Within ML-hybrid DFT (HSE06), monoclinic F7SiY (P2_1) is found to have an estimated band gap of 9.75 eV.
Within ML-HSE06+D3, monoclinic Ba15O16Sr (Cm) is found to have an estimated band gap of 3.66 eV.
Within ML-hybrid DFT (HSE06), Ca16SnGe3Se2S6 (Cmcm) is found to have an estimated band gap of 0.51 eV.
tetragonal AlBiS4Zn (P4/nnc) was studied in ML-hybrid DFT (HSE06), where its estimated band gap equals 2.26 eV.
Within ML-hybrid DFT (HSE06), AmPO4 (I41/a) is found to have an estimated band gap of 3.56 eV.
Within ML-hybrid DFT (HSE06), monoclinic AsHfNaO5 (C2/c) is found to have an estimated band gap of 5.20 eV.
Within ML-HSE06 with spin-orbit coupling, orthorhombic As12Mg8P4Si7Sn (P2_12_12_1) is found to have an estimated band gap of 1.88 eV.
trigonal In2Mn3N3Sb2Te6 (P3) was studied in ML-hybrid DFT (HSE06), where its estimated band gap equals 0.58 eV.
triclinic Bi3O13P3Rb2 (P-1) was studied in ML-hybrid DFT (HSE06), where its estimated band gap equals 5.02 eV.
Ba2La2NiTi3O12 (P-3) was studied in ML-hybrid DFT (HSE06), where its estimated band gap equals 3.87 eV.
Within ML-hybrid DFT (HSE06), monoclinic KNbO5Si (P2_1/c) is found to have an estimated band gap of 4.84 eV.
Within ML-DD-r2SCANH with spin-orbit coupling, monoclinic In4LiO7 (C2/c) is found to have an estimated band gap of 3.26 eV.